crystal & theory & remark & electron barrier [eV] \\
\hline
hexagonal Sr (10-10)/monoclinic Ga2O3 (100) Schottky contact & ML-r²SCAN+rVV10 with HSE06 band edges & this method failed a lab check & -0.11 \\